| Compound | Method | Remark | Result |
|---|---|---|---|
| Ni(111)/Ti-terminated Ti2AlN(0001) (211 MAX type) | ML-r2SCAN+rVV10 | this method failed a lab check | work of separation 5.62 J/m² |
| ScCu/AlAs(110) metal-semiconductor junction | ML-r2SCAN | - | interface energy -0.46 J/m² |